Estimates for ideal, clean interfaces

Q: What does ML-predicted r2SCAN+rVV10 give for HfSe3(10-1) [P21/m]/ZrO2(100) [Pca21]?
A: The ideal work of separation is 0.85 J/m^2.

Q: What does ML-predicted r2SCAN+rVV10 give for Pt(001) deposited on B-terminated NbB2(0001) (remark: this method has passed no lab check, and failed one on pairs that react)?
A: The ideal work of separation is 4.66 J/m^2.

Task: estimate the ML-predicted r2SCAN+rVV10 result for R-3c LaCuO3(10-14) on Fd-3m LuRh2(110).
Answer: ideal work of separation 4.81 J/m^2

Task: estimate the ML-predicted r2SCAN+rVV10 result for RbLaO2(0001) [R-3m]/ErAuSn(110) [F-43m].
Answer: ideal work of separation 0.42 J/m^2